crystal	functional	remark	valence band lineup (first layer measured from the second layer) [eV]
interface of Hg0.625Zn0.375Se0.125Te0.875 with Hg0.625Cd0.375S0.375Te0.625, strained to Zn0.4375Cd0.5625Te (001)	ML-HSE06 + spin-orbit coupling	this method failed a lab check	0.17
interface of GaP with AlAs0.5625P0.4375, strained to GaAs (001)	ML-HSE06 + spin-orbit coupling	this method failed a lab check	0.44
interface of In0.125Ga0.875As0.1875Sb0.8125 with In0.625Al0.375P0.6875Sb0.3125, strained to InAs (110)	ML-HSE06 + spin-orbit coupling	this method failed a lab check	0.51
interface of In0.9375Ga0.0625As with In0.4375Al0.5625As0.625P0.375, strained to InP (001)	ML-HSE06 + spin-orbit coupling	this method failed a lab check	0.49